beta-GaLiO2, (010) slab, from the bulk band edges; ML-HSE06 hybrid DFT; ionization energy 8.06 eV
AlSr2O3F (P4/nmm, No. 129); ML-r2SCAN+U; formation energy -3.48 eV per atom
ZnTe (P6_3mc, No. 186), V_{Zn}^0 defect, Zn-rich; ML-r2SCAN+rVV10; formation energy 2.45 eV
AgRuLa3 (Cm, No. 8), (010) slab; ML-r2SCAN+rVV10; surface energy 0.92 J/m²
amorphous Co71H29 (2.341 g/cc); ML-r2SCAN+rVV10 (remark: a learned potential made the glass); formation energy 0.27 eV/atom
NaSrLaF6 (P3); ML-r2SCAN meta-GGA; formation energy -3.89 eV per atom
AgNa3F7 (P4_12_12, No. 92); ML-r2SCAN meta-GGA; electron effective mass 19.7 electron masses
Y3Bi3W2O14 (P31m); ML-r2SCAN meta-GGA; static dielectric constant 41.4
Co7USc7Sr21O44 (Pc, No. 7); ML-r2SCAN+U; electron effective mass 19.6 electron masses
junction between MgxCd1−xSe (x = 0.4375) and Cd0.5Mg0.5S0.5Se0.5, pseudomorphic on InP(001); ML-HSE06+SOC (remark: this method failed a lab check); hole barrier from the first layer into the second 0.35 eV
Tc2NbSi (P4_2/n, No. 86), (110) slab; ML-r2SCAN+rVV10; work function 4.33 eV
Na2SeS (P-3m1); ML-DD-RSH-CAM with spin-orbit coupling; estimated band gap 2.70 eV
amorphous 69.3SiO2-30.7La2O3 (mol%); ML-r2SCAN+rVV10 (remark: a learned potential made the glass); formation energy -3.40 eV/atom
Fe (Pm-3n, No. 223), single gallium impurity atom; ML-r2SCAN meta-GGA; heat of solution from its element -0.38 eV
SrCaC2O6 (Pmc2_1, No. 26), H_{i} defect, in the growth that favours it most; ML-r2SCAN with HSE06 band edges (remark: further charges may be stable); formation energy with Fermi level in mid gap 1.88 eV
Cs2TlIn2Ge2Te2Os (Pmna, No. 53); ML-r2SCAN+rVV10; shear modulus 13.9 GPa
LaSe(100) (Fm-3m) grown on SrZrO3(100) (Pm-3m); ML-r2SCAN+rVV10 (remark: this method failed a lab check); work of separation 1.25 J/m²
AlBa3O4F (I4/mcm, No. 140); ML-r2SCAN meta-GGA; mean lattice thermal conductivity with one isotope of each element at 300 K by the Boltzmann equation in r2SCAN 1.47 W/(m K)
BiPd2La5 (I4/mcm, No. 140), (310) slab; an ML model of the study of adsorption in HSE06 (starting from r2SCAN's structures); adsorption energy of H by HSE06 -1.01 eV
Si(110) (Fd-3m)/Zn2PN3(100) (Cmc2_1); ML-r2SCAN+rVV10 with HSE06 band edges; valence offset (film less substrate) 2.00 eV
amorphous 45.2TiO2-19Nb2O5-32.1BaO-3.6SiO2 (mol%); ML-r2SCAN+rVV10 (remark: a learned potential made the glass); density 4.56 g/cm³
junction between β-Ga2O3 and β-(AlxGa1−x)2O3 (x = 0.625), pseudomorphic on β-Al0.75In0.5Ga0.75O3(010); an ML model of a dielectric-dependent hybrid+SOC (remark: this method failed a lab check); hole barrier from the first layer into the second 0.09 eV
junction between KxNa1−xTaO3 (x = 0.5) and KxNa1−xNbO3 (x = 0.5), pseudomorphic on BaZr0.25Ti0.75O3(001); an ML model of a dielectric-dependent hybrid+SOC (remark: this method failed a lab check); hole barrier from the first layer into the second -0.22 eV
RuAl(100) (Pm-3m) grown on GeTe(11-20) (R3m); ML-r2SCAN+rVV10 (remark: this method failed a lab check); work of separation 3.99 J/m²
Th2LaON3 (R-3m, No. 166), pair of La_N and N_La antisite defects, charge: 0; ML-r2SCAN meta-GGA; energy to exchange two nearby atoms 8.26 eV
amorphous 32.2Al2O3-38.4TiO2-24.7SiO2-4.8Nb2O5 (mol%); ML-r2SCAN with HSE06's shift (remark: a learned potential made the glass; this method failed a lab check); estimated Tauc gap 4.36 eV
TiZrBi2O7 (I23, No. 197); ML-HSE06 hybrid DFT; electronic permittivity 5.05
CsK2PuF6 (R3); ML-r2SCAN meta-GGA; estimated band gap 1.20 eV
Cs3HSe2O8 (P2_1/m, No. 11), (010) slab; ML-RPBE; adsorption energy of N by RPBE 2.92 eV
Fm-3m CrN(100) on C2/m SrBi2O4(100); ML-r2SCAN+rVV10 with HSE06 band edges; valence offset (film less substrate) 1.81 eV
Pt5Os2UY3 (P-1, No. 2), (001) slab; ML-r2SCAN meta-GGA; work function 3.61 eV
GaPt3La4 (Pmm2, No. 25); ML-r2SCAN meta-GGA; plasma frequency 3.52 eV